Estimated by a model fitted to DFT

I4/mmm Ca2ZnN2(001) on I-42m Cu2ZnGeS4(001) was studied in ML-predicted r2SCAN+rVV10, where its separation work equals 1.27 J/m2. Within ML-predicted r2SCAN+rVV10, NbIr3 (100) on top of LaScO3 (001) (remark: this method failed a lab check: work of separation) is found to have a separation work of 2.22 J/m2. Within ML-predicted r2SCAN+rVV10, AgMg (110)/MoB2 (01−12) (remark: this method has passed no lab check, and failed one on pairs that react) is found to have an ideal work of separation (W_sep) of 2.51 J/m2. Within ML-predicted r2SCAN+rVV10, F-43m InSb(110) on Pm-3m RbCaF3(110) is found to have a separation work of 0.67 J/m2. RbCl (110) on top of TbAsO4 (100) was studied in ML-predicted r2SCAN+rVV10, where its separation work equals 0.59 J/m2. Within ML-predicted r2SCAN+rVV10, Al (111)/baddeleyite-type ZrO2 (001) (remark: this method failed a lab check: a work of adhesion's change between two substrates) is found to have an ideal work of separation (W_sep) of 1.28 J/m2. MoSi2 (110) on top of MgB2 (10-10) was studied in ML-predicted r2SCAN+rVV10, where its separation work equals 3.47 J/m2. Within ML-predicted r2SCAN+rVV10, PaN (111) on top of Nb (100) is found to have a separation work of 3.78 J/m2. Hf3Al3C5 (0001) on top of ScRh3 (100) was studied in ML-predicted r2SCAN+rVV10, where its separation work equals 4.77 J/m2. Cmcm ScGe(001) on Pmmn Cu3Al(001) was studied in ML-predicted r2SCAN+rVV10, where its separation work equals 2.31 J/m2. Rb2Te (111) on top of CrCl3 (0001) was studied in ML-predicted r2SCAN+rVV10, where its separation work equals 0.2 J/m2. Within ML-predicted r2SCAN+rVV10, Dy (0001) on top of Sr3V2O8 (0001) (remark: this method failed a lab check: work of separation) is found to have a separation work of 1.3 J/m2. Within ML-predicted r2SCAN+rVV10, In (001) on top of LiBr (100) (remark: this method failed a lab check: work of separation) is found to have a separation work of 0.28 J/m2. SrSn2As2 (0001) on top of Ni3Ge (100) was studied in ML-predicted r2SCAN+rVV10, where its separation work equals 2.27 J/m2. Within ML-predicted r2SCAN+rVV10, Im-3m Ta(100) on P63/mmc InGaO3(10-12) (remark: this method failed a lab check: work of separation) is found to have a separation work of 3.52 J/m2. Within ML-predicted r2SCAN+rVV10, Ta4AlC3 (0001) on top of cubic CdS (111)A (remark: this method failed a lab check: work of separation) is found to have a separation work of 2.41 J/m2. P63/mmc WS2(0001) on P63mc InN(11-20) was studied in ML-predicted r2SCAN+rVV10, where its separation work equals 0.42 J/m2. Within ML-predicted r2SCAN+rVV10, Sr (001)/W-terminated WC (0001) (remark: this method has passed no lab check, and failed one on pairs that react) is found to have an ideal work of separation (W_sep) of 1.83 J/m2. Within ML-predicted r2SCAN+rVV10, Bi2Ru2O7 (100) on top of RbAlF4 (111) (remark: this method failed a lab check: work of separation) is found to have a separation work of 0.55 J/m2. WN (10-10) on top of ZnP2 (001) was studied in ML-predicted r2SCAN+rVV10 (remark: this method failed a lab check: work of separation), where its separation work equals 0.51 J/m2. Within ML-predicted r2SCAN+rVV10, InBi (001) on top of In2O3 (100) (remark: this method failed a lab check: work of separation) is found to have a separation work of 0.97 J/m2. NbAu2 (10-10) on top of Bi (0001) was studied in ML-predicted r2SCAN+rVV10, where its separation work equals 1.98 J/m2. Within ML-predicted r2SCAN+rVV10, Sr(001) on NaF(001) (rock salt structure) (remark: this method failed a lab check: a work of adhesion's change between two substrates) is found to have an ideal work of separation (W_sep) of 0.26 J/m2. Within ML-predicted r2SCAN+rVV10, AgLaOS (001) on top of Sr3Sn2O7 (100) is found to have a separation work of 1.31 J/m2.